* K(110) on a Sc2O3(110) substrate: ML-r2SCAN+rVV10 (remark: this method failed a lab check) angle of contact 0 degrees
* Al3Sc(111) on an Y-terminated YB2(0001) substrate: ML-r2SCAN+rVV10 (remark: this method failed a lab check) angle of contact 51 degrees
* CuAu(101) on BAs(110) (zinc blende structure): ML-r2SCAN+rVV10 (remark: this method failed a lab check) angle of contact 74 degrees
* V(110) on a MgB2(10−11) substrate: ML-r2SCAN+rVV10 (remark: this method failed a lab check) angle of contact 65 degrees
* Bi(0001) on NiSi2(111) (fluorite structure): ML-r2SCAN+rVV10 (remark: this method failed a lab check) angle of contact 1 degrees
* Sn(100) on a CdF2(110) substrate: ML-r2SCAN+rVV10 (remark: this method failed a lab check) angle of contact 80 degrees
* Os(0001) on a Nb2O5(100) substrate: ML-r2SCAN+rVV10 (remark: this method failed a lab check) angle of contact 127 degrees
* Ni(001) on a Cu2O(111) substrate: ML-r2SCAN+rVV10 (remark: this method failed a lab check) angle of contact 93 degrees
* Ag(001) on LaOCl(001) (matlockite structure): ML-r2SCAN+rVV10 (remark: this method failed a lab check) angle of contact 133 degrees
* Mg(0001) on PdSi(011) (MnP structure): ML-r2SCAN+rVV10 (remark: this method failed a lab check) angle of contact 1 degrees
* Ta(110) on a MoB2(01−12) substrate: ML-r2SCAN+rVV10 (remark: this method failed a lab check) angle of contact 52 degrees
* Cu(111) on a C-terminated MoC(0001) substrate: ML-r2SCAN+rVV10 (remark: this method failed a lab check) angle of contact 0 degrees
* Ta(110) on a VN(001) substrate: ML-r2SCAN+rVV10 (remark: this method failed a lab check) angle of contact 83 degrees
* CuPd(110) on a Zr-terminated ZrB2(0001) substrate: ML-r2SCAN+rVV10 (remark: this method failed a lab check) angle of contact 0 degrees
* Re(0001) on SnO2(101) (rutile structure): ML-r2SCAN+rVV10 (remark: this method failed a lab check) angle of contact 101 degrees
* Mo(110) on an Y2O3(110) substrate: ML-r2SCAN+rVV10 (remark: this method failed a lab check) angle of contact 124 degrees
* Ag(001) on a LiF(110) substrate: ML-r2SCAN+rVV10 (remark: this method failed a lab check) angle of contact 128 degrees
* Al(001) on a TeO2(100) substrate: ML-r2SCAN+rVV10 (remark: this method failed a lab check) angle of contact 47 degrees
* Re(0001) on In2O3(110) (bixbyite structure): ML-r2SCAN+rVV10 (remark: this method failed a lab check) angle of contact 108 degrees
* CuZn(110) on PbF2(110) (fluorite structure): ML-r2SCAN+rVV10 (remark: this method failed a lab check) angle of contact 135 degrees
* Au(001) on GeO2(0001) (quartz structure): ML-r2SCAN+rVV10 (remark: this method failed a lab check) angle of contact 135 degrees
* Ir(001) on Si-ended CoSi(111) (FeSi structure): ML-r2SCAN+rVV10 (remark: this method failed a lab check) angle of contact 70 degrees
* Co(0001) on a NiGe(210) substrate: ML-r2SCAN+rVV10 (remark: this method failed a lab check) angle of contact 81 degrees
* Os(0001) on a LaGaO3(100) substrate: ML-r2SCAN+rVV10 (remark: this method failed a lab check) angle of contact 122 degrees